Estimates, from a fitted model

# ML-estimated formation enthalpy [eV/at.]; ML-estimated bulk modulus B [gigapascals]
MnH2 (manganese dihydride) is -0.12 73
TiPb is -0.19 86
NbAl0.84Cu1.16 is -0.28 164
As3Re2 is -0.18 178
Rb2TbZnBr7 is -1.9 14.6
NaCdBr3 is -1.4 20.4
BiS0.1Se0.9I is -0.36 23.2
Cs2W2O7 (cesium ditungstate) is -2.3 39.6
Rb2Sn7 is -0.23 25.6
Tl2NiSnSe4 is -0.40 28.1
LuBr3 (lutetium(III) bromide) (C2/m, monoclinic) is -2.1 17.5
Lu5In3 is -0.50 65
Sr3O4 is -2.7 89
CrS3 (chromium trisulfide) is -0.63 48.6
Pt16Te7 is -0.17 121
NH4Fe(TeO4)2 is -1.0 40.4
BO2 is -2.0 15.8
NbPt is -0.62 245
NaBCl4 is -1.5 11.1
Ir2S5 is -0.48 136
Al5Sb3 is -0.11 57
MnSi2 (manganese disilicide) (I4/mcm, tetragonal) is -0.26 155
RbSeF5 is -2.2 12.8
NbAl1.2Cu0.8 is -0.40 159